Estimated by a model fitted to DFT

Formula, Method, Remark, Result
film of In(101) on K₂PdCl₆(111), surrogate r²SCAN+rVV10, this method failed a lab check: work of separation, work of separation per unit area 0.68 J/m²
film of Y₃TaO₇(100) on K₂S(110), surrogate r²SCAN+rVV10, -, work of separation per unit area 1.12 J/m²
film of Pd₃B(110) on NbAs(001), surrogate r²SCAN+rVV10, -, work of separation per unit area 4.09 J/m²
Im-3m W(110) on Pm-3m ScPt3(100), surrogate r²SCAN+rVV10, -, work of separation per unit area 5.15 J/m²
film of Ir₂P(110) on AlP(100), surrogate r²SCAN+rVV10, this method failed a lab check: work of separation, work of separation per unit area 3.04 J/m²
Al₃Sc(111) in contact with HfGeO₄(112) (scheelite structure), surrogate r²SCAN+rVV10, this method failed a lab check: a work of adhesion's change between two substrates, interface separation energy 2.24 J/m²
C2/m Pt3Si(10-1) on P21/m ZrSe3(001), surrogate r²SCAN+rVV10, this method failed a lab check: work of separation, work of separation per unit area 0.91 J/m²
Pm-3m MgAg(100) on Fm-3m ThGe(100), surrogate r²SCAN+rVV10, -, work of separation per unit area 1.62 J/m²
film of PaAs₂(001) on LaRh(010), surrogate r²SCAN+rVV10, -, work of separation per unit area 1.62 J/m²
film of TiRu(111) on VP(101̄0), surrogate r²SCAN+rVV10, -, work of separation per unit area 3.88 J/m²
film of hexagonal CdS(112̄0) on RbLaO₂(0001), surrogate r²SCAN+rVV10, -, work of separation per unit area 0.29 J/m²
Re(0001) on ZrO2(100) (polar orthorhombic hafnia structure), surrogate r²SCAN+rVV10, this method failed a lab check: a work of adhesion's change between two substrates, interface separation energy 1.82 J/m²
film of Li₂O(111) on hexagonal CdSe(0001)A, surrogate r²SCAN+rVV10, -, work of separation per unit area 0.46 J/m²
film of YSi(010) on Mn₂Au(001), surrogate r²SCAN+rVV10, -, work of separation per unit area 2.29 J/m²
film of Cu₂ZnGeS₄(110) on KBr(110), surrogate r²SCAN+rVV10, -, work of separation per unit area 0.37 J/m²
film of ZrRu(111) on ZnSe(110), surrogate r²SCAN+rVV10, this method failed a lab check: work of separation, work of separation per unit area 2.13 J/m²